1. InAs0.3125P0.6875/In0.3125Ga0.6875As0.75Sb0.25 on GaAs(110): ML-HSE06 + SOC (remark: this method failed a lab check) electron barrier from the first layer into the second 0.10 eV
2. MoS3 [P63/m, #176]: ML-r²SCAN+U shear modulus 14.6 GPa